ML estimates for known or invented materials (not first-principles results):

When Rb2BiCl3F2 (P-1, no. 2) is calculated with ML-r2SCAN+rVV10, the effective mass of electrons is 1.39 m₀.
When C10H19N2O4P (P21, no. 4) is calculated with ML-r2SCAN+rVV10, the effective mass of electrons is 8.4 m₀.
When AlGaGeI8 (P-421m) is calculated with ML-r2SCAN+rVV10, the effective mass of electrons is 1.02 m₀.
We ran ML-r2SCAN+rVV10 on Cs6Li3Y2Tl5Cl20 (R3, no. 146) and found that its effective mass of electrons is 1.78 m₀.
When Rb4Pd3Pt3Se8 (C2, no. 5) is calculated with ML-r2SCAN+rVV10, the effective mass of electrons is 1.04 m₀.
When Ta2Te4O13 (P-1, no. 2) is calculated with ML-r²SCAN, the effective mass of electrons is 1.94 m₀.
When ordered Hf0.5Zr0.5Br4 (P2, no. 3) is calculated with ML-r2SCAN+rVV10, the effective mass of electrons is 4.1 m₀.
We ran ML-r2SCAN+rVV10 on Cs6AuCl5 (C2/m, no. 12) and found that its effective mass of electrons is 1.35 m₀.
When Cu(IO3)2·2H2O (P21/c, no. 14) is calculated with ML-r²SCAN, the effective mass of electrons is 20.2 m₀.
We ran ML-r2SCAN, over all directions on Li2InAlS4 (I-4) and found that its effective mass of electrons is 0.42 m₀.
We ran ML-r²SCAN on HfZrRh2Bi2 (Pm, no. 6) and found that its effective mass of electrons is 0.45 m₀.
When K3CoO2 (Pnma, no. 62) is calculated with ML-r²SCAN, the effective mass of electrons is 1.63 m₀.
We ran ML-r²SCAN on ThAuSn (F-43m, no. 216) and found that its effective mass of electrons is 0.37 m₀.
We ran ML-r2SCAN+rVV10 on Ba2Sr4SiSn2Se12 (Pnma, no. 62) and found that its effective mass of electrons is 0.68 m₀.
We ran ML-r²SCAN on strontium metaphosphate (SrP2O6) (P21/c, no. 14) and found that its effective mass of electrons is 0.53 m₀.
We ran ML-r2SCAN+rVV10 on Mg4MnTe5 (I-4, no. 82) and found that its effective mass of electrons is 1.47 m₀.